formula & space group & system & theory & remark & result \\
\hline
cubic GaN (110)/monoclinic Cu$_2$SiSe$_3$ (010) heterojunction & - & - & ML-r2SCAN+rVV10 with HSE06 band edges & - & valence offset (film less substrate) -1.80 eV \\
1T-TaS$_2$/ML MoTe$_2$ contact & - & - & ML-r2SCAN+rVV10 & - & unrelaxed work of separation 0.34 J/m² \\
ordered CdSnSb$_{0.5}$P$_{1.5}$ & C2 & - & ML-GW (G₀W₀@r2SCAN) & - & predicted band gap 0.74 eV \\
BiAgS$_2$ & Pnma & - & ML-r2SCANh & without LO-TO splitting & highest zone-center phonon frequency 319 cm⁻¹ \\
Sc2Cr7N9 & P-3m1 & - & ML-hybrid DFT (HSE06) & - & predicted band gap 1.99 eV \\
HfN (100)/ML Sb$_2$Te$_3$ contact & - & - & ML-r2SCAN+rVV10 & - & unrelaxed work of separation 1.57 J/m² \\
ZrOs on AlN(10-10) & - & - & ML-r2SCAN with HSE06 band edges & this method failed a lab check & electron barrier 2.45 eV \\
MgSc$_2$Th & P4/mmm & - & ML-DFT (r2SCAN) & - & plasma frequency 3.20 eV \\
Ga-doped hcp-Co at 700 K & - & - & ML-DFT (r2SCAN) & - & free energy of segregation to grain boundaries -0.17 eV \\
Ni (111) on an IrO$_2$ (110) substrate & - & - & ML-r2SCAN+rVV10 & this method failed a lab check & work of separation 2.80 J/m² \\
cubic CdSe (100) on rhombohedral Ge$_4$As$_2$Te$_7$ (0001) & - & - & ML-r2SCAN+rVV10 & this method failed a lab check & work of separation 0.32 J/m² \\
Mg2InSb2 & P-3m1 & (0001) surface & ML-DFT (r2SCAN) & - & work function 4.12 eV \\
amorphous Bi42P4Se54 & - & - & ML-r2SCAN with HSE06's shift & a learned potential made the glass; this method failed a lab check & predicted Tauc gap 1.30 eV \\
Mn$_4$MoTi$_3$ & Im-3m & (110) surface plane & ML-DFT (r2SCAN) & - & work function 4.48 eV \\
Ca2Be6Ge3C10 & Pnnm & (010) surface & ML-r2SCAN+rVV10 & - & ionization potential 2.95 eV \\
V$_2$CaO$_6$ & C2/m & vacant vanadium site & ML-r2SCAN with HSE06 band edges & further charges may be stable & transition level above valence band (+1/0) 1.52 eV \\
InRhVO6 & P21 & - & ML-DFT (r2SCAN) & - & bulk modulus 192 GPa \\
Y6PtBi3S2 & C2/m & - & ML-r2SCAN+rVV10 & - & plasma frequency 2.44 eV \\
TlBTe$_2$ & I4/mcm & (102) surface plane & ML-r2SCAN+rVV10 & - & ionization potential 4.71 eV \\
amorphous Se76La15Ta9 oxide & - & - & ML-DFT (r2SCAN) & a learned potential made the glass & formation energy -1.92 eV/atom \\
TiCaO$_3$ & Pbcm & Ca/Ti site exchange, charge: 0 & ML-DFT (r2SCAN) & - & energy to exchange two nearby atoms 3.17 eV \\
Ba3InCl3F6 & P63/m & - & ML-DFT (r2SCAN) & without LO-TO splitting & highest zone-center phonon frequency 445 cm⁻¹ \\
Ca$_3$P$_4$ & Fdd2 & - & ML-DFT (r2SCAN) & - & static dielectric constant 16.1 \\
Pt alloyed with Au (T = 450 K) & - & - & ML-DFT (r2SCAN) & - & free energy of segregation to grain boundaries -0.18 eV \\